Machine-learning estimates, not calculations

crystal	functional	remark	work of separation [J/m^2]
orthorhombic Sc2Se3(001) with a cubic FeCo(110) overlayer	ML-r2SCAN+rVV10	this method failed a lab check: work of separation	1.4
Pm-3m SmRh(110) on Fd-3m Lu2Ti2O7(110)	ML-r2SCAN+rVV10	this method failed a lab check: work of separation	1.6